Estimates for ideal, clean interfaces

* film of carbon(0001) (P6<sub>3</sub>/mmc) on AlGaN<sub>2</sub>(010) (Pmc2<sub>1</sub>) [wurtzite (10-10)]: surrogate r²SCAN+rVV10 (remark: this method failed a lab check: work of separation) ideal work of separation (W<sub>sep</sub>) 0.4 J/m^2
* film of Mo<sub>3</sub>Al<sub>2</sub>C(100) (P4<sub>1</sub>32) on TmAu(100) (Pm-3m): surrogate r²SCAN+rVV10 ideal work of separation (W<sub>sep</sub>) 3.6 J/m^2